Estimated by a model fitted to DFT

orthorhombic RuAl2(001) with a hexagonal AcCl3(10-10) overlayer
functional: surrogate r2SCAN+rVV10
work of separation: 0.52 J/m²

CuPd(110) on Ga2O3(0001) (corundum structure)
functional: surrogate r2SCAN+rVV10
remark: this method failed a lab check: a work of adhesion's change between two substrates
work of separation: 1.52 J/m²

orthorhombic Li2PdO2(011) with a tetragonal LuVO4(110) overlayer
functional: surrogate r2SCAN+rVV10
work of separation: 0.48 J/m²

Cmcm NiB(010) on P-3m1 Mg3Sb2(10-11)
functional: surrogate r2SCAN+rVV10
remark: this method failed a lab check: work of separation
work of separation: 1.08 J/m²